Task: estimate the ML-DFT (r2SCAN) result for orthorhombic RaSc2O4 (#62).
Answer: Poisson's coefficient ν 0.281

Task: estimate the ML-DFT (r2SCAN) result for Lu3NbO6 (P21/c).
Answer: Poisson's coefficient ν 0.309

Q: What does ML-r²SCAN+U give for triclinic La2MnZnO6 (#2)?
A: The Poisson's coefficient ν is 0.355.

Task: estimate the ML-DFT (r2SCAN) result for orthorhombic TiVH (#62).
Answer: Poisson's coefficient ν 0.313

Q: What does ML-DFT (r2SCAN) give for orthorhombic YNbCo2Sb2 (#31)?
A: The Poisson's coefficient ν is 0.255.

Q: What does ML-DFT (r2SCAN) give for cubic ordered Hf0.5Ti0.5Ge2 (#216)?
A: The Poisson's coefficient ν is 0.242.

Q: What does ML-r²SCAN+rVV10 give for La4B4Cl5 (C2/m)?
A: The Poisson's coefficient ν is 0.264.

Task: estimate the ML-DFT (r2SCAN) result for orthorhombic Sc3IrPdPt2 (#26).
Answer: Poisson's coefficient ν 0.373

Q: What does ML-DFT (r2SCAN) give for cubic RbP3AtIr3S3 (#198)?
A: The Poisson's coefficient ν is 0.257.

Q: What does ML-r²SCAN+rVV10 give for triclinic AgSnF6 (#2)?
A: The Poisson's coefficient ν is 0.252.

Task: estimate the ML-DFT (r2SCAN) result for tetragonal ScRe2InAu (#107).
Answer: Poisson's coefficient ν 0.341

Q: What does ML-DFT (r2SCAN) give for orthorhombic PrAgAsP (#62)?
A: The Poisson's coefficient ν is 0.259.

Task: estimate the ML-r²SCAN+U result for monoclinic NiCrSnF6 (#9).
Answer: Poisson's coefficient ν 0.284

Q: What does ML-DFT (r2SCAN) give for tetragonal CrGaSiP5 (#119)?
A: The Poisson's coefficient ν is 0.230.

Task: estimate the ML-DFT (r2SCAN) result for monoclinic V2Ga2Sn (#12).
Answer: Poisson's coefficient ν 0.244

Task: estimate the ML-DFT (r2SCAN) result for hexagonal Ta2ZnC (#194).
Answer: Poisson's coefficient ν 0.271

Task: estimate the ML-DFT (r2SCAN) result for monoclinic Sr3ZnF7 (#8).
Answer: Poisson's coefficient ν 0.317

Task: estimate the ML-DFT (r2SCAN) result for hexagonal Ba4SrB5Ge (#187).
Answer: Poisson's coefficient ν 0.246

Task: estimate the ML-r²SCAN+U result for monoclinic Ag5Cr5O14 (#12).
Answer: Poisson's coefficient ν 0.372

Task: estimate the ML-DFT (r2SCAN) result for orthorhombic Zr2MnIn (#51).
Answer: Poisson's coefficient ν 0.330

Task: estimate the ML-DFT (r2SCAN) result for Re3Rh (Pm-3n).
Answer: Poisson's coefficient ν 0.302

Task: estimate the ML-DFT (r2SCAN) result for tetragonal Y2Au2Pt (#136).
Answer: Poisson's coefficient ν 0.368

Q: What does ML-DFT (r2SCAN) give for rhombohedral ordered In0.25Ga0.25Al0.5Pd (#166)?
A: The Poisson's coefficient ν is 0.371.

Q: What does ML-DFT (r2SCAN) give for tetragonal Ti4VPd3 (#123)?
A: The Poisson's coefficient ν is 0.379.

Q: What does ML-r²SCAN+U give for triclinic HgV2(P2O7)2 (#2)?
A: The Poisson's coefficient ν is 0.250.

Q: What does ML-DFT (r2SCAN) give for tetragonal Fe4Co3Al (#127)?
A: The Poisson's coefficient ν is 0.258.

Task: estimate the ML-DFT (r2SCAN) result for trigonal Ca3Ag2Ge (#164).
Answer: Poisson's coefficient ν 0.249

Task: estimate the ML-DFT (r2SCAN) result for tetragonal Mg4CuSb (#97).
Answer: Poisson's coefficient ν 0.344

Task: estimate the ML-DFT (r2SCAN) result for orthorhombic Nb2Zn2Cr3Ni2S11 (#74).
Answer: Poisson's coefficient ν 0.308

Task: estimate the ML-DFT (r2SCAN) result for cubic SrY2Ti3Fe12 (#216).
Answer: Poisson's coefficient ν 0.270

Task: estimate the ML-DFT (r2SCAN) result for Y2Ni3RuAg4 (P-4m2).
Answer: Poisson's coefficient ν 0.359

Task: estimate the ML-r²SCAN+rVV10 result for monoclinic CuIr2InO6 (#15).
Answer: Poisson's coefficient ν 0.366